These notes report only estimates from a machine-learned model of what the named methods would give, not calculations or measurements. Some random noise has been added.

This section concerns germanium with substitutional Te on the Ge site sitting right next to one Ca atom in place of a host Ge atom, whose binding energy (separated minus paired, all defects neutral) in ML-HSE06 is 1.9 eV.
ML-r2SCAN | the Rh(001)/O-ended delafossite-type PdCoO2(0001) interface after the addition of B at a coverage of 0.18 ML (remark: not checked against measurements) | relaxed work of separation | 2.2 J/m2
With the ML-r2SCAN functional, the segregation energy (negative when the best interface site is more stable than a site inside the semiconductor) for the Te-on-Ge substitution at the interface of Hf5Ge3 on Ge(111) (remark: an idealized interface) works out to -2.0 eV.
The value we adopt for the ML-HSE06 neutral-state binding energy of the 1NN complex of the Li-on-Ce substitution with a single Ce vacancy in fluorite CeO2 is -0.8 eV.
When a dopant-vacancy complex of composition ZnSn2V in silicon is treated with ML-HSE06, the total binding energy (neutral cluster relative to all its separate neutral parts, positive if bound) is 3.64 eV.
Note on CuZn(110) on C40-type TaSi2(11-21) with O at 2/3 monolayer coverage between them (remark: this method has passed no lab check, and failed one on pairs that react): work of separation (relaxed, with the impurity staying on whichever surface gives the lower energy) with ML-r2SCAN+rVV10 is about 0.6 J/m².
If you need the binding energy (energy released when two neutral defects form a neutral pair) for a complex of substitutional Zn on the Al site and substitutional Au on the Al site at nearest-neighbour separation in AlAs, ML-HSE06 gives 0.61 eV.
The value we adopt for the ML-HSE06 binding energy (drop in energy from two distant neutral defects to one neutral pair) of Mg at a site normally held by Zn and interstitial Li on neighbouring sites in zinc-blende ZnTe is about 0.6 eV.
Checked the ML-HSE06 neutral-interstitial binding energy for Ni at an interstitial site held at the dopant-decorated vacancy In3V in silicon and got 1.3 eV.
Evaluating the total binding energy (fully separated minus clustered, neutral charge states throughout) for a single Al2C2V defect in germanium with ML-HSE06 gives about 0.56 eV.
